Rough figures, taken from calculations and perturbed at random

{"formula": "ZrO2", "sg": "P21/c", "case": "Cu on interstitial sites [+1], monoclinic", "xc": "approximate HSE06", "long-range migration barrier (within the (1 0 0) plane) [eV]": 1.96}
{"formula": "BN", "sg": "P63/mmc", "case": "+1 state of interstitial Fe atoms, hexagonal, unpaired electrons: 3", "xc": "approximate HSE06", "hopping barrier for long-range diffusion (within the (0 0 1) plane) [eV]": 0.29}